{"formula": "BaHf₀.₂₅Ti₀.₇₅O₃/CaSnO₃ heterojunction, coherently strained to (001)-oriented BaHf₀.₂₅Ti₀.₇₅O₃", "xc": "an ML model of a dielectric-dependent hybrid + SOC", "remark": "this method failed a lab check", "CBM of CaSnO₃ relative to BaHf₀.₂₅Ti₀.₇₅O₃ [eV]": 0.41}
{"formula": "a-Ga₂₀.₅Zn₁₃.₇Al₈.₅O₅₇.₃", "xc": "ML-r²SCAN", "remark": "a learned potential made the glass", "static dielectric constant": 11.0}
{"formula": "CuAgGeSb₄Au", "sg": "I4̄2m", "xc": "ML-r2SCAN+rVV10", "modulus of rigidity [GPa]": 17.8}
{"formula": "amorphous SiO₂/HfO₂ with a mixed-oxide dipole layer (50% Eu, 50% Sn)", "xc": "ML-r²SCAN", "remark": "a learned potential made the glass; this method failed a lab check; the HfO2 is largely crystalline", "Vth change [V]": -0.243}